Surrogate-model predictions

Formula  Method  Remark  Work per unit area to separate the interface into two free surfaces [J/m²]
TaN(10-10) [P-62m] on top of palmierite-type Ba3V2O8(01-12)  ML-predicted r²SCAN+rVV10  this method failed a lab check: work of separation  1.33